Output of a DFT surrogate for materials that may not exist:

Calculations on 1L BiOBr on a Cu(110) electrode with ML-r2SCAN+rVV10 with HSE06 band edges (remark: this method failed a lab check) yield an electron barrier of -0.58 eV. Calculations on 1L BiOBr on a Ni(100) electrode with ML-r2SCAN+rVV10 with HSE06 band edges (remark: this method failed a lab check) yield an electron barrier of -0.50 eV. Calculations on 1L MoSe2 on a Pt(100) electrode with ML-r2SCAN+rVV10 with HSE06 band edges (remark: this method failed a lab check) yield an electron barrier of 0.99 eV. Calculations on 1L arsenene on a NbN(100) electrode with ML-r2SCAN+rVV10 with HSE06 band edges (remark: this method failed a lab check) yield an electron barrier of 0.34 eV.